Approximate values from a learned model for known or invented materials:

When trigonal BiSr2Sb3S7 (space group P3) is calculated with ML-r2SCAN and r2SCAN+rVV10, the static relative permittivity is 26.4. We ran ML-r2SCAN and r2SCAN+rVV10 on triclinic Si2Ag3SbSe6 (space group P-1) and found that its static relative permittivity is 15.7. When orthorhombic Sc2Sb2Ti3O12 (space group Fmm2) is calculated with ML-r2SCAN, the static relative permittivity is 33.1. When monoclinic Cu2Cs4SiO8 (space group Pm) is calculated with ML-r2SCAN, the static relative permittivity is 6.8. We ran ML-PBE0 on monoclinic TiZnY2O6 (space group P21/c) and found that its static relative permittivity is 28.8. When monoclinic Zn2MgTeO6 (space group C2/c) is calculated with ML-r2SCAN, the static relative permittivity is 9.4. We ran ML-r2SCAN0 on cubic Tl7FrO4 (space group Fm-3m) and found that its static relative permittivity is 19.8. When MoTeS (space group P6322) is calculated with ML-r2SCAN and r2SCAN+rVV10, the static relative permittivity is 14.8. When monoclinic TiNaRbO3 (space group P21) is calculated with ML-r2SCAN, the static relative permittivity is 8.8. When triclinic SrS2O7 (space group P-1) is calculated with ML-r2SCAN, the static relative permittivity is 4.70. When SrLaScO4 (space group P1) is calculated with ML-r2SCAN, the static relative permittivity is 26.0. When tetragonal PdSn3MnLa6BaS18 (space group I4/mcm) is calculated with ML-r2SCAN, the static relative permittivity is 20.4. We ran ML-r2SCAN+U and HSE06 on tetragonal Np7Ni2O16 (space group I41/amd) and found that its static relative permittivity is 19.7. We ran ML-r2SCAN on tetragonal ZrBa6O8 (space group I4/mmm) and found that its static relative permittivity is 39.4. When rhombohedral Ca9Ba6Sb5P15O5 (space group R3m) is calculated with ML-r2SCAN and r2SCAN+rVV10, the static relative permittivity is 16.4. We ran ML-r2SCAN on cubic K2SiF6 (space group Fm-3m) and found that its static relative permittivity is 4.76. When rhombohedral Nb2Th9As3O24 (space group R-3) is calculated with ML-r2SCAN and PBEsol, the static relative permittivity is 25.9. When monoclinic ZnAg2F4 (space group P21/c) is calculated with ML-r2SCAN and r2SCAN+rVV10, the static relative permittivity is 9.1. When Bi2In8O15 (space group P-1) is calculated with ML-r2SCAN, the static relative permittivity is 23.8. We ran ML-r2SCAN+U and HSE06 on CaNiP4O12 (space group C2/c) and found that its static relative permittivity is 5.50. When tetragonal MoPbO4 (space group I41/a) is calculated with ML-r2SCANh, the static relative permittivity is 28.3. We ran ML-r2SCAN+rVV10 on rhombohedral CdBi2S4 (space group R-3m) and found that its static relative permittivity is 49.6. When monoclinic Bi3Na4K3Fr2 (space group P21/c) is calculated with ML-r2SCAN and r2SCAN+rVV10, the static relative permittivity is 16.2. We ran ML-r2SCAN and HSE06 on tetragonal CuH2S2O6 (space group I4/mmm) and found that its static relative permittivity is 5.27. When CuGaSeO (space group I212121) is calculated with ML-r2SCAN, the static relative permittivity is 12.7. We ran ML-r2SCAN+U and HSE06 on Ba2NbC2NO7 (space group Cmcm) and found that its static relative permittivity is 11.7. We ran ML-r2SCANh on Bi2Te2O5(TeO3)2 (space group P21/c) and found that its static relative permittivity is 28.4. When cubic Sn2Al2Nd2Te7O3 (space group Fd-3m) is calculated with ML-r2SCAN, the static relative permittivity is 20.1. We ran ML-r2SCAN+rVV10 and HSE06 on orthorhombic Ga2HgTe4 (space group P212121) and found that its static relative permittivity is 13.5. We ran ML-r2SCANh on monoclinic Y2TeO6 (space group P2/c) and found that its static relative permittivity is 13.1. We ran ML-r2SCANh on cubic La3CsF10 (space group Fm-3m) and found that its static relative permittivity is 9.9. We ran ML-r2SCAN+U and HSE06 on monoclinic V3P2O8 (space group P21/c) and found that its static relative permittivity is 5.62.